# ML estimates for known or invented materials (not simulated directly)

Calculations on oxygen vacancy hopping in La2LuInGa2O9 (Pnma) (ion charge: -2, path: the easiest) with ML-r2SCAN on a learned potential's paths yield a migration energy barrier of 0.52 eV.
Calculations on interstitial lanthanum diffusion in ordered LaIn0.25Ga0.75Te0.5Se1.5 (P2) (ion charge: 1, path: the easiest) with ML-r2SCAN on a learned potential's paths yield a migration energy barrier of 1.23 eV.
Calculations on nitrogen vacancy hopping in ScN (scandium nitride) (F-43m) (ion charge: -3, path: the easiest) with ML-r2SCAN on a learned potential's paths yield a migration energy barrier of 2.19 eV.
With ML-r2SCAN on a learned potential's paths, we obtain for arsenic vacancy hopping in Zn2Te3As10 (P-1) (path: the easiest) a migration energy barrier of 0.84 eV.
With ML-r2SCAN+rVV10 on a learned potential's paths, we obtain for Y migration by the interstitial mechanism in CsY2AsS2 (P-3m1) (charge: 3, path: the easiest) a migration energy barrier of 1.52 eV.
With ML-r2SCAN on a learned potential's paths, we obtain for titanium vacancy hopping in Ti3N (Pm-3n) (path: the easiest) a migration energy barrier of 0.88 eV.
With ML-r2SCAN+rVV10 on a learned potential's paths, we obtain for oxygen vacancy hopping in Ti3Ge4Ir3O16 (P2_1/c) (ion charge: -2, path: the easiest) a migration energy barrier of 1.35 eV.
With ML-r2SCAN on a learned potential's paths, we obtain for interstitial beryllium diffusion in V2BBe3 (C222_1) (path: the easiest) a migration energy barrier of 0.22 eV.